Estimated by a model fitted to DFT

formula	symmetry	system	theory	result
alpha-Al2O3	R-3c	Ag on Al's site next to C on Al's site	ML-predicted hybrid DFT (HSE06)	E_b (Ag_Al[−2] + C_Al[−3] + 2 e⁻ ⇌ (Ag_Al–C_Al)[−7], positive = bound) 0.27 eV
monoclinic zirconia	-	migration of the silver interstitial, charge state 0	ML-estimated DFT (r2SCAN)	migration barrier 1.97 eV